These calculated values have been blurred a little, so none is exact

Within approximate DFT-HSE06, a Be–Be defect pair (BeSi–BeSi) in 4H-SiC (remark: Be_Si–Be_Si can rearrange into a lower defect) is found to have a complex binding energy for (Be_Si-Be_Si)^{-1} formed from Be_Si^{-1} + Be_Si^{0} (energy released on pairing) of 0.18 eV.